# ML estimates (not calculations)

Y8ZrSi6SnO27 (P-1, No. 2)
functional: ML-DFT-r2SCAN
directionally averaged lattice thermal conductivity κ_l at room temperature for a monoisotopic composition (Peierls–Boltzmann equation, r2SCAN): 1.94 W/mK

Cd3TaLu6LiO15 (Pnma, No. 62), at 300 K
functional: ML-DFT-r2SCAN
lattice thermal conductivity κ_l in the absence of isotopic disorder: 2.83 W/mK

TiPbO4 (Pmma), temperature: 300
functional: ML-DFT-r2SCAN
directionally averaged lattice thermal conductivity κ_l at room temperature for a monoisotopic composition (Peierls–Boltzmann equation, r2SCAN): 5.5 W/mK

NiCd2Be2Se5 (I213)
functional: ML-DFT-r2SCAN
directionally averaged lattice thermal conductivity κ_l at room temperature for a monoisotopic composition (Peierls–Boltzmann equation, r2SCAN): 4.1 W/mK

ZnNaCoF6 (P-31c), at 300 K
functional: ML-r2SCAN+U
lattice thermal conductivity κ_l in the absence of isotopic disorder: 3.19 W/mK

Cd2CaO3 (Cc, No. 9), at 300 K
functional: ML-DFT-r2SCAN
lattice thermal conductivity κ_l in the absence of isotopic disorder: 6.9 W/mK

WCoSmKO6 (P21, No. 4), at 300 K
functional: ML-r2SCAN+U
lattice thermal conductivity κ_l in the absence of isotopic disorder: 3.3 W/mK

Be3Hg2Se5 (Cmc21, No. 36), temperature: 300
functional: ML-DFT-r2SCAN
directionally averaged lattice thermal conductivity κ_l at room temperature for a monoisotopic composition (Peierls–Boltzmann equation, r2SCAN): 1.70 W/mK

Ho2Ta2B2TeO10 (P21/c, No. 14), at 300 K
functional: ML-DFT-r2SCAN
lattice thermal conductivity κ_l in the absence of isotopic disorder: 4.3 W/mK

(H3O)UVO6 (P21/c)
functional: ML-DFT-r2SCAN
directionally averaged lattice thermal conductivity κ_l at room temperature for a monoisotopic composition (Peierls–Boltzmann equation, r2SCAN): 2.35 W/mK

BaV4S8 (R3m), at 300 K
functional: ML-r2SCAN+rVV10
lattice thermal conductivity κ_l in the absence of isotopic disorder: 2.56 W/mK

Al2MoO5 (Cmcm, No. 63), at 300 K
functional: ML-r2SCAN+U
lattice thermal conductivity κ_l in the absence of isotopic disorder: 11.4 W/mK

Ga2SrSi2As2 (C2/c, No. 15), at 300 K
functional: ML-DFT-r2SCAN
lattice thermal conductivity κ_l in the absence of isotopic disorder: 6.6 W/mK

HgCu2SiS4 (I-4, No. 82)
functional: ML-r2SCAN+rVV10
directionally averaged lattice thermal conductivity κ_l at room temperature for a monoisotopic composition (Peierls–Boltzmann equation, r2SCAN): 1.20 W/mK

YbCa2SbO6 (P21/c, No. 14), at 300 K
functional: ML-DFT-r2SCAN
lattice thermal conductivity κ_l in the absence of isotopic disorder: 4.5 W/mK

Sr5Sb4 (Cmce)
functional: ML-DFT-r2SCAN
directionally averaged lattice thermal conductivity κ_l at room temperature for a monoisotopic composition (Peierls–Boltzmann equation, r2SCAN): 1.13 W/mK

GaCd2BiS4 (I-42m, No. 121)
functional: ML-r2SCAN+rVV10
directionally averaged lattice thermal conductivity κ_l at room temperature for a monoisotopic composition (Peierls–Boltzmann equation, r2SCAN): 1.85 W/mK

LiBaSiO4H (P21, No. 4), at 300 K
functional: ML-DFT-r2SCAN
lattice thermal conductivity κ_l in the absence of isotopic disorder: 2.01 W/mK

Li2Ti2VN5 (P-1), at 300 K
functional: ML-DFT-r2SCAN
lattice thermal conductivity κ_l in the absence of isotopic disorder: 5.5 W/mK

TaInCa2O6 (P21/c, No. 14)
functional: ML-DFT-r2SCAN
directionally averaged lattice thermal conductivity κ_l at room temperature for a monoisotopic composition (Peierls–Boltzmann equation, r2SCAN): 4.9 W/mK

ION (P21/c, No. 14)
functional: ML-DFT-r2SCAN
directionally averaged lattice thermal conductivity κ_l at room temperature for a monoisotopic composition (Peierls–Boltzmann equation, r2SCAN): 1.34 W/mK

ordered AlAs0.25P0.75 (Pmn21, No. 31), temperature: 300
functional: ML-DFT-r2SCAN
directionally averaged lattice thermal conductivity κ_l at room temperature for a monoisotopic composition (Peierls–Boltzmann equation, r2SCAN): 52 W/mK

Be2GeSiN4 (I-42m, No. 121), temperature: 300
functional: ML-DFT-r2SCAN
directionally averaged lattice thermal conductivity κ_l at room temperature for a monoisotopic composition (Peierls–Boltzmann equation, r2SCAN): 122 W/mK

Mo16S31 (R3m, No. 160), at 300 K
functional: ML-r2SCAN+rVV10
lattice thermal conductivity κ_l in the absence of isotopic disorder: 38 W/mK